Machine-learning estimates, not calculations

HfO2 (Pca21), substitutional P on the Hf sublattice beside Ca replacing a Hf atom / ML-HSE06 / binding energy (attraction positive) for Ca_Hf(-2) + P_Hf(-3) → Ca_Hf–P_Hf(-5): -0.44 eV
θ-Al2O3, Si on Al's site next to interstitial C / ML-predicted HSE06 / complex binding energy with E_F at the conduction band's bottom: 1.12 eV
wurtzite GaN, O_N substitution paired with interstitial Be / ML-HSE06 / pair binding energy (O_N(+1) + Be_i(+2) → O_N–Be_i(+3)): -1.23 eV
monoclinic ZrO2 (P21/c), nearest-neighbour pair of the Zr vacancy and a vacancy left by a missing O atom / ML-estimated HSE06 / reaction energy gain for v_O(+2) + v_Zr(-2) → v_O–v_Zr(0): 2.3 eV
diamond cubic Si (Fd-3m), substitutional Sc on the Si site in the first coordination shell of S at a site normally held by Si / estimated HSE06 / binding energy (attraction positive) for S_Si(+1) + Sc_Si(-1) → S_Si–Sc_Si(0): 1.57 eV
4H-SiC, single As atom replacing C with one Be atom in place of a host Si atom as its nearest neighbour / surrogate HSE06 / binding energy with the Fermi level at the valence band's top: 1.41 eV
Hf0.5Zr0.5O2 in hafnia's polar orthorhombic form, with Hf and Zr in alternate (001) planes, complex of Be substituting for Hf and Y in place of one Zr atom / estimated HSE06 / defect-pair binding energy for Be_Hf(-2) + Y_Zr(-1) → Be_Hf–Y_Zr(-3): -0.02 eV
α-quartz SiO2 (P3221), B on Si's site next to interstitial vanadium (V, which isn't a vacancy) / estimated HSE06 / E_b (energy cost of separating the pair) for (B_Si-vanadium_i)^{+} from B_Si^{-} + vanadium_i^{2+}: 3.47 eV